the KNbO$_3$–AgTaO$_3$ heterointerface, pseudomorphic on BaHf$_{0.25}$Ti$_{0.75}$O$_3$(001) was studied in an ML model of a dielectric-dependent hybrid + SOC (remark: this method failed a lab check), where its hole barrier from the first layer into the second equals -0.35 eV.

Within an ML model of a dielectric-dependent hybrid + SOC, the Pb$_{0.5}$Sr$_{0.5}$SnO$_3$–BiScO$_3$ heterointerface, pseudomorphic on LaAl$_{0.75}$Ga$_{0.25}$O$_3$(001) (remark: this method failed a lab check) is found to have a hole barrier from the first layer into the second of -0.29 eV.

the PbTiO$_3$–BaTiO$_3$ heterointerface, pseudomorphic on Ba$_{0.5}$Pb$_{0.5}$TiO$_3$(001) was studied in an ML model of a dielectric-dependent hybrid + SOC (remark: this method failed a lab check), where its hole barrier from the first layer into the second equals 0.84 eV.

Within an ML model of a dielectric-dependent hybrid + SOC, the β-Ga$_{0.5}$Al$_{1.5}$O$_3$–β-Ga$_2$O$_3$ heterointerface, pseudomorphic on β-Ga$_2$O$_3$(001) (remark: this method failed a lab check) is found to have a hole barrier from the first layer into the second of -0.26 eV.

the SrGeO$_3$–NaSbO$_3$ heterointerface, pseudomorphic on LaGaO$_3$(001) was studied in an ML model of a dielectric-dependent hybrid + SOC (remark: this method failed a lab check), where its hole barrier from the first layer into the second equals 0.97 eV.

the β-Ga$_2$O$_3$–β-In$_{0.5}$Al$_{0.5}$GaO$_3$ heterointerface, pseudomorphic on β-AlGaO$_3$(010) was studied in an ML model of a dielectric-dependent hybrid + SOC (remark: this method failed a lab check), where its hole barrier from the first layer into the second equals -0.29 eV.

Within an ML model of a dielectric-dependent hybrid + SOC, the SrSnO$_3$–Pb$_{0.5}$Ba$_{0.5}$HfO$_3$ heterointerface, pseudomorphic on Sr$_{0.5}$Pb$_{0.5}$Hf$_{0.25}$Ti$_{0.75}$O$_3$(001) (remark: this method failed a lab check) is found to have a hole barrier from the first layer into the second of -1.27 eV.

Within an ML model of a dielectric-dependent hybrid + SOC, the PbZrO$_3$–SrHfO$_3$ heterointerface, pseudomorphic on KSb$_{0.5}$Nb$_{0.5}$O$_3$(001) (remark: this method failed a lab check) is found to have a hole barrier from the first layer into the second of 1.24 eV.